# Properties predicted by machine learning (not simulated directly)

[ML-r²SCAN] As4Ga4HgS (space group R3m, #160), neutral Hg vacancy, Hg-rich: ΔEf without atomic relaxation = 1.98 eV
[ML-r2SCAN+rVV10] ErPm2Rb3Te6 (space group C2/m, #12), neutral Rb vacancy, Rb-rich: ΔEf without atomic relaxation = 3.01 eV